Surrogate-model predictions

[ML-predicted r2SCAN+rVV10] hexagonal Cr2AlC(0001) on top of cementite-type Cr3C(010): work of separation = 6.03 J/m²
[ML-predicted r2SCAN+rVV10] NaCl-type KI(110) on top of trigonal CaZn2P2(0001): work of separation = 0.32 J/m²
[ML-predicted r2SCAN+rVV10] Pm-3m YbIn(111) on R-3m B6P(0001) (remark: this method failed a lab check: work of separation): work of separation = 2.88 J/m²
[ML-predicted r2SCAN+rVV10] NaCl-type PaN(100) on top of tetragonal Pt2Si(101): work of separation = 3.1 J/m²
[ML-predicted r2SCAN+rVV10] tetragonal ZrSiS(001) on top of pyrochlore Bi2Ir2O7(100): work of separation = 1.03 J/m²
[ML-predicted r2SCAN+rVV10] orthorhombic Cu2GeTe3(010) on top of monoclinic HfS3(001) (remark: this method failed a lab check: work of separation): work of separation = 0.24 J/m²
[ML-predicted r2SCAN+rVV10] P-6m2 TaN(10-10) on I4/m XeIF7(001) (remark: this method failed a lab check: work of separation): work of separation = 0.38 J/m²
[ML-predicted r2SCAN+rVV10] I4/mmm NbPd3(112) on Fm-3m Ni(111): work of separation = 4.19 J/m²